Surrogate-model predictions

Crystal, Space group, System, Theory, Remark, Result
baddeleyite-type HfO2, -, B_Hf–Cr_i center, estimated HSE06, -, "E_b (neutral pair from neutral constituents, energy cost of separating the pair) 4.62 eV"
bixbyite Y2O3, "Ia-3, cubic", "B_i diffusion, charge state +3", ML-estimated HSE06, -, migration barrier 2.07 eV
3C-SiC, "F-43m, cubic", "P_i diffusion, charge state -1", estimated r²SCAN, -, migration barrier 1.61 eV
beta-Ga2O3, C2/m, C on O's site next to interstitial O, ML-predicted HSE06, shallow levels aren't counted, transition level (0/2+) above E_v 3.04 eV